Crystal	Theory	Remark	Electron barrier from the first layer into the second [eV]
junction between PbTiO3 and AgNbO3 on GdScO3(001)	an ML model of a dielectric-dependent hybrid with spin–orbit coupling	this method failed a lab check	-0.44
junction between KxNa1−xTaO3 (x = 0.5) and BaxSr1−xZrO3 (x = 0.5) on Ba0.5Ca0.5TiO3(001)	an ML model of a dielectric-dependent hybrid with spin–orbit coupling	this method failed a lab check	1.43
junction between LaGaO3 and LaScxLu1−xO3 (x = 0.75) on SrTiO3(001)	an ML model of a dielectric-dependent hybrid with spin–orbit coupling	this method failed a lab check	0.76
junction between LaxBi1−xInO3 (x = 0.5) and LaInO3 on LaGa0.25Sc0.75O3(001)	an ML model of a dielectric-dependent hybrid with spin–orbit coupling	this method failed a lab check	0.35
junction between β-(AlxGa1−x)2O3 (x = 0.375) and β-AlGaO3 on β-Ga2O3(010)	an ML model of a dielectric-dependent hybrid with spin–orbit coupling	this method failed a lab check	0.31
junction between BiScO3 and SrTiO3 on Ba0.5Pb0.5Hf0.25Ti0.75O3(001)	an ML model of a dielectric-dependent hybrid with spin–orbit coupling	this method failed a lab check	-0.66
junction between β-Al0.75In0.5Ga0.75O3 and β-(AlxIn1−x)2O3 (x = 0.75) on β-Al0.75Ga1.25O3(010)	an ML model of a dielectric-dependent hybrid with spin–orbit coupling	this method failed a lab check	0.92
Ba0.5Ca0.5Zr0.75Hf0.25O3/Ba0.5Sr0.5TiO3 on SrTiO3(001)	an ML model of a dielectric-dependent hybrid with spin–orbit coupling	this method failed a lab check	-1.59
BiGaO3/SrTi0.75Ge0.25O3 on La0.5Y0.5Ga0.25Sc0.75O3(001)	an ML model of a dielectric-dependent hybrid with spin–orbit coupling	this method failed a lab check	-0.23
junction between SrSnO3 and PbHfO3 on KNb0.75Sb0.25O3(001)	an ML model of a dielectric-dependent hybrid with spin–orbit coupling	this method failed a lab check	0.03
junction between BaHfxTi1−xO3 (x = 0.25) and Sr0.5Ca0.5Zr0.75Ti0.25O3 on SrTiO3(001)	an ML model of a dielectric-dependent hybrid with spin–orbit coupling	this method failed a lab check	1.03
junction between SrTiO3 and BaSnO3 on SrTiO3(001)	an ML model of a dielectric-dependent hybrid with spin–orbit coupling	this method failed a lab check	-0.58
junction between NaTaO3 and BaxPb1−xTiO3 (x = 0.5) on NdGaO3(001)	an ML model of a dielectric-dependent hybrid with spin–orbit coupling	this method failed a lab check	-0.62
junction between SrSnO3 and SrTiO3 on PbTiO3(001)	an ML model of a dielectric-dependent hybrid with spin–orbit coupling	this method failed a lab check	-0.18
junction between KxAg1−xSbO3 (x = 0.5) and SrZrxTi1−xO3 (x = 0.25) on SrTiO3(001)	an ML model of a dielectric-dependent hybrid with spin–orbit coupling	this method failed a lab check	2.21
PbTiO3/BaSn0.25Ti0.75O3 on GdScO3(001)	an ML model of a dielectric-dependent hybrid with spin–orbit coupling	this method failed a lab check	-0.02